Throughout this document, values are a machine-learned model's estimates of what the named functional would produce, not calculations or measurements. Some random noise has been added.

We report the ML-predicted r2SCAN solute segregation energy (energy with the dopant at its preferred interface site less that with it in the semiconductor) for an extra Na atom between lattice sites at the interface of Co (hcp) on SiGe(110) (remark: an idealized interface) as -1.66 eV.
Result for the 1NN complex of a single Te vacancy with Sn on the Zn sublattice in zinc-blende ZnTe, ML-predicted HSE06 level, pair binding strength (energy by which the neutral pair lies below its separate neutral constituents): 1.4 eV.
For the separation energy per unit area (after relaxation, impurity kept on the side that minimizes the energy) of the TiAl(101)/TiSi-ended Ti5Si3(0001) (Mn5Si3 structure) stack with B at a coverage of 0.43 ML between the layers (remark: not checked against measurements), ML-predicted r2SCAN yields 3.7 J/m².
ML-predicted HSE06 | an interstitial Nb atom with La at a site normally held by Zn as its nearest neighbour in wurtzite ZnO | binding energy (drop in energy from two distant neutral defects to one neutral pair) | about -0.6 eV
Here the neutral-pair binding energy (positive when the pair is more stable than its separate neutral parts) for a defect pair in Al2O3 (R-3c) with the Bi_Al substitutional defect next to O at an interstitial site is given by ML-predicted HSE06 as 3.61 eV.
The value we adopt for the ML-predicted r2SCAN minimum segregation energy (interface minus semiconductor interior, at the most favourable site) of the WGe2/Si(111) heterointerface hosting a substitutional Mg atom (remark: an idealized interface) is -3.7 eV.
